Calculated results with some random noise added

When a nearest-neighbor pair of a C atom occupying an O site and Al substituting for In in bixbyite In2O3 is calculated with approximate HSE06, the transition level above valence band (+4/+2) is 2.61 eV.
We ran approximate HSE06 on the La_Ca-V_F complex in fluorite CaF2 (remark: La_Ca–v_F(+2) is lower with its parts further apart) and found that its ε(+2/+1) − E_V is 6.8 eV.